Machine-learning estimates, not calculations

At the ML-predicted HSE06 level, Y at a site normally held by Si with the Al-on-Si substitution as its nearest neighbour in α-quartz SiO2 shows a binding energy associated with Al_Si(-1) + Y_Si(0) → Al_Si–Y_Si(-1) of 0.6 eV. At the estimated HSE06 level, a complex of substitutional arsenic on the aluminum sublattice and zirconium substituting for aluminum in theta-Al2O3 shows a binding energy of the pair in charge state -1 of 1.49 eV. According to surrogate HSE06, substitutional P on the Hf sublattice paired with a missing Zr atom in HfZrO4 in Pc (an ordered alloy) (remark: shallow levels aren't counted) has a +1/0 thermodynamic level below the CBM of 4.24 eV. At the ML-estimated hybrid DFT (HSE06) level, substitutional vanadium on the silicon site neighboring the nickel interstitial in 4H-silicon carbide shows a binding energy for E_F = E_v + E_g/2 (energy cost of separating the pair) of 0.79 eV. At the surrogate HSE06 level, Se occupying one O site adjacent to Ti on the Hf sublattice in monoclinic HfO2 (remark: shallow levels aren't counted) shows a +2/0 level relative to the VBM of 1.88 eV. According to estimated HSE06, a Ge_Si substitution next to Zr substituting for Si in beta-Si3N4 has a binding energy evaluated at the valence band's top of -0.05 eV. At the ML-HSE06 level, Si on Ga's site next to interstitial Ni in wurtzite GaN in P63mc shows a binding energy (Fermi level at the conduction band's bottom) of 0.05 eV. According to ML-estimated HSE06, an I_O substitution paired with Zr substituting for Y in bixbyite Y2O3 (remark: shallow levels aren't counted) has a transition level above valence band (+3/+2) of 0.32 eV. At the ML-predicted HSE06 level, an interstitial C atom and Mg on the Ge sublattice on neighbouring sites in quartz-type GeO2 shows an equilibrium binding energy at the conduction band's bottom of 0.22 eV. At the estimated r2SCAN level, mobile interstitial F in the +1 charge state in bulk 2H-WSe2 shows an activation energy for migration of 1.24 eV. According to estimated HSE06, the Y_Ga-V_Ga complex in β-Ga2O3 (remark: shallow levels aren't counted) has a thermodynamic +1/0 level above the valence band of 1.16 eV. According to ML-estimated HSE06, Mn on In moving with a neighbouring V_In in the -4 charge state in In2O3 in Ia-3 (bixbyite) has a rate-limiting migration barrier of 1.9 eV. According to estimated HSE06, a vacancy of Sc next to interstitial Ni in bixbyite Sc2O3 has an energy lowering upon pairing, v_Sc(-3) + Ni_i(+2) → v_Sc–Ni_i(-1) of 3.53 eV. At the ML-predicted r2SCAN level, substitutional Te on the P sublattice diffusing with a P vacancy, q = +2 in InP (zinc-blende) shows an energy barrier for diffusion (excluding formation) of 2.61 eV. At the ML-estimated HSE06 level, the first-neighbour pair formed by Al occupying one Mg site and the Mn interstitial in periclase (MgO) (remark: shallow levels aren't counted) shows a +2/+1 charge-state transition energy above the VBM of 4.11 eV. At the ML-HSE06 level, Ga in place of one Cd atom paired with a Hf atom occupying a Cd site in zinc-blende CdTe in F-43m shows a Fermi-level-dependent binding energy at the valence band's top of -0.44 eV. At the estimated HSE06 level, the nearest-neighbour pair of B on the Zr sublattice and the P-on-Zr substitution in monoclinic ZrO2 in P21/c (remark: shallow levels aren't counted) shows a +2/+1 level relative to the VBM of 0.74 eV. At the surrogate HSE06 level, the Al_Mo-C_i pair in bulk 2H-MoS2 shows a defect-pair binding energy for Al_Mo(-2) + C_i(+1) → Al_Mo–C_i(-1) of 2.87 eV. According to surrogate HSE06, Ge at a site normally held by Si next to an interstitial Mn atom in HfSiO4 in I41/amd has a binding energy evaluated at the valence band's top of -0.09 eV. According to estimated HSE06, vacancy-mediated Cl_O (V_O partner) in charge state +1 in TiO2 in I41/amd (anatase) has a migration barrier of 2.85 eV. According to ML-HSE06, a complex of a Be atom at an interstitial site and a F_i interstitial in silicon (remark: shallow levels aren't counted) has a transition level above valence band (+1/-1) of 1.04 eV. At the ML-predicted r2SCAN level, Hf atom at an interstitial site in charge state +2 in SnO in P4/nmm (tetragonal) shows a migration barrier of 1.24 eV. According to ML-HSE06, Sc on C's site next to interstitial vanadium (V, which isn't a vacancy) in C in Fd-3m has a binding energy (positive if they attract) (between neutral defects) of 4.83 eV. At the ML-predicted r2SCAN level, vacancy-mediated P_Ta (V_Ta partner) in WC-type TaN shows a rate-limiting migration barrier of 3.71 eV. At the estimated HSE06 level, B substituting for Zn adjacent to a single H interstitial in cubic ZnS shows an energy lowering upon pairing, B_Zn(+1) + H_i(-1) → B_Zn–H_i(0) of 1.6 eV. According to estimated HSE06, the Be_Al-La_Al pair in wurtzite AlN (remark: shallow levels aren't counted) has a 0/-1 ionization level above the VBM of 1.43 eV. According to ML-predicted HSE06, one Li atom in an interstitial position and Zr on the La sublattice on neighbouring sites in hexagonal La2O3 in P-3m1 has a binding energy (positive if they attract) (Zr_La(-1) + Li_i(+1) → Zr_La–Li_i(0)) of 0.48 eV. According to ML-estimated HSE06, Mg substituting for Be next to a Zn atom occupying a Be site in wurtzite BeO (remark: shallow levels aren't counted) has a CBM-referenced depth of ε(+1/0) of 8.17 eV. According to ML-estimated HSE06, Pd migration by the interstitial mechanism in GaP in F-43m (zinc-blende, charge 0) has a hopping barrier for long-range diffusion of 0.43 eV. According to surrogate HSE06, Al on the Zn sublattice next to one Zr atom in place of a host Zn atom in zinc-blende ZnSe in F-43m has a binding energy for all-neutral constituents of 0.15 eV. According to ML-estimated HSE06, the 1NN complex of Ga on the Ge sublattice with one Mn atom in an interstitial position in diamond-cubic Ge in Fd-3m (remark: shallow levels aren't counted) has a ε(+1/0) above the valence band maximum of 0.55 eV. According to ML-estimated HSE06, a nearest-neighbor pair of a F interstitial and a Si_Zn substitution in InGaZnO4 in P2/m (an ordered alloy) has a binding energy (positive if they attract) (Fermi level at mid-gap) of 0.84 eV.